Surrogate-model predictions for real and hypothetical materials (not simulated directly)

crystal, space group, method, E_form [eV/atom]
Ba₂SiSe₄, Pnma, ML-r2SCAN+rVV10, -1.70
K₃SbSeS₃, Cmc2₁, ML-r²SCAN, -1.06
Al₂Mo₄O₉, P3̄c1, ML-r2SCAN+U, -2.41
C₄H₈N₂O₆U, P4̄m2, ML-r2SCAN+rVV10, -1.03